Surrogate-model predictions

ML-HSE06 predicts that a N_i interstitial next to interstitial Na in zinc-blende SiGe (an ordered alloy) has a defect-pair binding energy for N_i(0) + Na_i(+1) → N_i–Na_i(+1) of 0.44 eV. surrogate r2SCAN gives Hf migration by the interstitial mechanism in BAs [F-43m] (zinc-blende, charge +2) a hopping barrier for long-range diffusion of 2.65 eV. ML-predicted HSE06 gives Ti in place of one Ga atom next to W on the Ga site in zinc-blende GaSb [F-43m] a binding energy of the pair in charge state +2 of -0.12 eV. estimated HSE06 gives W interstitial in charge state +4 in ZrO2 [P21/c] (monoclinic) a kinetic barrier to long-range diffusion of 2.42 eV. estimated HSE06 predicts that a nearest-neighbor pair of Mg on the Si site and Ca in place of one Si atom in β-Si3N4 (remark: shallow levels aren't counted) has a -2/-3 level, VBM-referenced of 2.44 eV. ML-HSE06 gives a complex of Be at a site normally held by Ga and Zr occupying one Ga site at nearest-neighbour separation in wurtzite GaN a stabilization energy of the pair in Be_Ga(-1) + Zr_Ga(+1) → Be_Ga–Zr_Ga(0) of 0.6 eV. ML-estimated HSE06 predicts that one Sn atom in place of a host Ga atom with As on the Ga sublattice as its nearest neighbour in cubic GaAs (remark: shallow levels aren't counted) has a transition level above valence band (+2/+1) of 0.49 eV. estimated HSE06 predicts that titanium replacing a tungsten atom paired with a zinc atom occupying a tungsten site in 2H-WSe2 [P63/mmc] (remark: shallow levels aren't counted) has a position of the -2/-3 level above the VBM of 1.32 eV. ML-estimated HSE06 gives Sc on the Hf site paired with a Ta atom occupying a Hf site in monoclinic HfO2 a neutral-state association energy of 4.29 eV. ML-estimated HSE06 predicts that the nearest-neighbour pair of Zn on the Al sublattice and one Ge atom in place of a host Al atom in θ-Al2O3 [C2/m] has a E_B (neutral) of 5.21 eV. estimated HSE06 gives a pair made of Ti substituting for Si and vanadium substituting for Si in 4H-SiC (remark: shallow levels aren't counted) an acceptor ionization energy (0/-) of 1.99 eV. ML-HSE06 predicts that an iron interstitial beside a Cr_i interstitial in silicon has a binding energy for Cr_i(+1) + Fe_i(0) → Cr_i–Fe_i(+1) of 0.45 eV.